Properties predicted by machine learning for materials that may not exist

Task: estimate the ML-r2SCAN+rVV10 result for the WSi2(101) (molybdenum disilicide structure)/CuAu(101) interface (remark: this method failed a lab check).
Answer: ideal work of separation 2.84 J/m^2

Q: What does ML-r²SCAN give for YTiGa2Fe8 (Pmma)?
A: The bulk modulus B0 is 123 GPa.